Estimates for ideal, clean interfaces

{"compound": "platinum ditelluride (0001)/copper diselenide (001)", "method": "estimated r2SCAN+rVV10", "separation work [J m-2]": 0.41}
{"compound": "P6/mmm YSi2(11-20) on I-42d MgGeAs2(110)", "method": "estimated r2SCAN+rVV10", "remark": "this method failed a lab check: work of separation", "separation work [J m-2]": 0.85}
{"compound": "P213 RhSi(111) on Fd-3m TiW(111) [bcc (111)]", "method": "estimated r2SCAN+rVV10", "separation work [J m-2]": 5.14}
{"compound": "YZn(111)/radium(110)", "method": "estimated r2SCAN+rVV10", "separation work [J m-2]": 1.3}
{"compound": "CaAgP(10-10)/aluminum arsenide (111)B", "method": "estimated r2SCAN+rVV10", "separation work [J m-2]": 2}
{"compound": "F-43m TiNiSn(110) on P63/mmc SrCuAs(10-12)", "method": "estimated r2SCAN+rVV10", "separation work [J m-2]": 2.21}
{"compound": "titanium diboride (10-11)/zinc germanium arsenide (100)", "method": "estimated r2SCAN+rVV10", "remark": "this method failed a lab check: work of separation", "separation work [J m-2]": 1.89}
{"compound": "Ru2B3(10-11)/cubic cadmium selenide (100)", "method": "estimated r2SCAN+rVV10", "remark": "this method failed a lab check: work of separation", "separation work [J m-2]": 1.51}
{"compound": "Sr2GeSe4(100)/yttrium dititanate (110)", "method": "estimated r2SCAN+rVV10", "separation work [J m-2]": 0.83}
{"compound": "dysprosium dihydride (111)/lithium peroxide (0001)", "method": "estimated r2SCAN+rVV10", "remark": "this method failed a lab check: work of separation", "separation work [J m-2]": 5.42}
{"compound": "Ti3AlN(100)/B13C2(01-15)", "method": "estimated r2SCAN+rVV10", "separation work [J m-2]": 3.81}
{"compound": "tungsten diboride (0001)/terbium arsenide (100)", "method": "estimated r2SCAN+rVV10", "separation work [J m-2]": 2.9}
{"compound": "molybdenum mononitride (11-20)/NdPt2(111)", "method": "estimated r2SCAN+rVV10", "separation work [J m-2]": 3.75}